# Surrogate-model predictions for possibly hypothetical materials

[ML-DFT-r2SCAN] Ra2B2TeO4 in P4/nmm: magnetic moment = 0.000 μ_B/atom
[ML-DFT-HSE06] Ge₃H₁₀NCl in P2₁/m: estimated minimum direct band gap = 5.50 eV
[ML-DFT-r2SCAN] TmIr₃ in Pm-3m: reflectance at 450 nm = 54.8 %
[ML-DFT-r2SCAN] Ti₂₈Co₅Si₂₄Ge₇ in Pm: modulus of hydrostatic compression = 148 GPa
[ML-r2SCAN+rVV10] Pnma Pd3B(110) on Pnma PdSi(011): shortest distance across the interface = 2.16 Å
[ML-DFT-r2SCAN] LaLiPtPd₂ in P4/nmm: N(E_F) = 0.249 per eV per atom
[ML-DFT-r2SCAN] La5Ir2Ga in I4/mcm: ε_2 at 0.75 eV excluding the intraband (Drude) term = 58
[ML-r2SCAN+rVV10 with HSE06 band edges] NdN(100) (Fm-3m)/ZnS(10-10) (P6₃mc) [4H polytype] heterointerface (remark: 4f levels left out): CBM of the film relative to the substrate = -1.71 eV
[ML-r2SCAN+rVV10] Al4Ge9SiO26 in P1: estimated band-gap deformation potential dE_g/d ln V = -2.74 eV
[ML-DFT-r2SCAN] La₂Ir₃CuAs₄ in P-4m2: reflectance at 650 nm = 42.3 %
[ML-DFT-r2SCAN] Na₄ScF₁₀ in C2/m: cell volume per atom = 13.5 Å^3/atom
[ML-DFT-r2SCAN] LaCu2Ga in R-3m: ε_2 at 0.75 eV excluding the intraband (Drude) term = 42.3
[ML-DFT-r2SCAN] Sc₂PtSn in Amm2: ρλ product along the best axis = 10.2 ×10⁻¹⁶ Ω m²
[ML-DFT-r2SCAN] YPt₂GaGe in P4/nmm: reflectance at 450 nm = 38.3 %
[ML-r2SCAN+rVV10] Ag₂ScInTe₄ in I-4, at 300 K: 100 × κ_C/(κ_P + κ_C) = 14.4
[ML-DFT-r2SCAN] Ti₆Nb₅Au in Immm: spectral width of the hyperbolic regime = 0.000 eV
[ML-DFT-r2SCAN] YAuIn in Pnma: ⟨ω_ph⟩ = 106 cm-1
[ML-DFT-r2SCAN] Zr4GaTeS2 in P2/m: ε_2 at 1 eV excluding the intraband (Drude) term = 26.4
[ML-r2SCAN+rVV10] Sb2Cu2InO4Se2 in I4/mmm: spectral width of the hyperbolic regime = 0.515 eV
[ML-DFT-r2SCAN] Zr₁₅TiSi₁₆ in Cm: bare intraband plasma frequency ħω_p = 2.45 eV
[ML-r2SCAN + spin-orbit coupling] KAt₂ in I4/mmm: conduction-band spin-splitting constant α = 0.0000 eV Å
[ML-r2SCAN+rVV10] P-3m1 Ag2F(10-10) on I-4 Zr3Te(110): work function of the film minus that of the substrate = 1.60 eV
[ML-DFT-r2SCAN] Cr₃WN₅ in Pna2₁: linear pressure coefficient of E_g = -5 meV/GPa
[ML-DFT-r2SCAN] Sr₃Mg₁₂Co₂Pd₂Au₈ in Cmcm: rms band velocity at the Fermi level = 4.68 ×10⁵ m/s
[ML-r2SCAN shifted to the HSE06 gap] LuP₂O₂N₃ in P-1: photon energy hν at the 10 per micron onset of direct absorption = 6.35 eV
[ML-DFT-r2SCAN] TaAu in Pmma, neutral vacant Au site, Au-rich: defect formation energy without geometry optimisation = 1.98 eV
[ML-DFT-HSE06] Hg₂PO₃F in Ibam: electronic polarisability = 13.1 Å³ per formula unit
[ML-DFT-r2SCAN] Y2Pt3Ga2 in Cmcm: ε_2 at 0.75 eV excluding the intraband (Drude) term = 50.5
[ML-r2SCAN+rVV10] Rb₂MgP₂S₆ in Pnnm: mass-specific isochoric heat capacity at 298 K = 0.532 J/g·K
[ML-DFT-r2SCAN] ZrSiP in P4/nmm: reflectance at 650 nm = 40.7 %
[ML-DFT-r2SCAN] Dy₂LuPaO₇ in C2/c: longitudinal acoustic velocity = 5.36 km s⁻¹
[ML-r2SCAN+rVV10] TaBe₈N₇ in I23: ΔE(VB1–VB2) = 0.008 eV